Surrogate-model predictions

- Ta2C(0001) grown on 1T'-MoTe2(001): estimated r2SCAN+rVV10 work of separation 1.9 J m⁻²
- P4/nmm PaAs2(001) on Fm-3m Al(100): estimated r2SCAN+rVV10 work of separation 1.3 J m⁻²
- NiAl(110) grown on AuZn(111): estimated r2SCAN+rVV10 work of separation 2.6 J m⁻²
- Os(0001) grown on LaCuOSe(100): estimated r2SCAN+rVV10 (remark: this method failed a lab check: work of separation) work of separation 1.9 J m⁻²
- TiC(100) grown on Ni3Sn4(001): estimated r2SCAN+rVV10 work of separation 1.7 J m⁻²
- Rh(111) on Ti2N(111) (anti-rutile structure): estimated r2SCAN+rVV10 (remark: this method has passed no lab check, and failed one on pairs that react) work of separation 4.5 J m⁻²
- BaAg5(0001) grown on TaNi2(001): estimated r2SCAN+rVV10 work of separation 2.9 J m⁻²
- NbSi2(0001) grown on hexagonal CdSe(10-10): estimated r2SCAN+rVV10 (remark: this method failed a lab check: work of separation) work of separation 1.2 J m⁻²
- MgSb2O6(100) grown on Te2SO7(010): estimated r2SCAN+rVV10 work of separation 0.3 J m⁻²
- La(111) coating on Zr-terminated SrZrO3(010): estimated r2SCAN+rVV10 (remark: this method failed a lab check: a work of adhesion's change between two substrates) work of separation 1.9 J m⁻²
- YOF(0001) grown on RuSb2(010): estimated r2SCAN+rVV10 work of separation 0.3 J m⁻²
- SrMg(100) grown on V8N(100): estimated r2SCAN+rVV10 work of separation 2.5 J m⁻²
- Rh(111) on MgCO3(10−14) (calcite structure): estimated r2SCAN+rVV10 (remark: this method failed a lab check: a work of adhesion's change between two substrates) work of separation 0.6 J m⁻²
- SrPd5(11-21) grown on ThIr5(11-21): estimated r2SCAN+rVV10 work of separation 4.2 J m⁻²
- Sn(100) grown on SrZnO2(100): estimated r2SCAN+rVV10 (remark: this method failed a lab check: work of separation) work of separation 0.7 J m⁻²
- hexagonal CdSe(0001)A grown on CuPN2(100): estimated r2SCAN+rVV10 work of separation 1.4 J m⁻²
- RuB2(100) grown on Zr5Ge3(0001): estimated r2SCAN+rVV10 work of separation 3.5 J m⁻²
- TiB2(0001) grown on MgMoN2(0001): estimated r2SCAN+rVV10 (remark: this method failed a lab check: work of separation) work of separation 3.1 J m⁻²
- KZnF3(100) grown on RuSe2(100): estimated r2SCAN+rVV10 work of separation 0.8 J m⁻²
- TiSi2(001) [Fddd] grown on BaMg2Sb2(0001): estimated r2SCAN+rVV10 (remark: this method failed a lab check: work of separation) work of separation 1.6 J m⁻²
- PdGe(011) grown on V2AlC(0001): estimated r2SCAN+rVV10 work of separation 3.4 J m⁻²
- hexagonal C(0001) grown on SrS(100): estimated r2SCAN+rVV10 (remark: this method failed a lab check: work of separation) work of separation 0.3 J m⁻²
- Sc2C(01-11) grown on Ru4Si3(001): estimated r2SCAN+rVV10 work of separation 3.4 J m⁻²
- Pm-3m LuMg(110) on P-3m1 TiTe2(0001): estimated r2SCAN+rVV10 work of separation 1.6 J m⁻²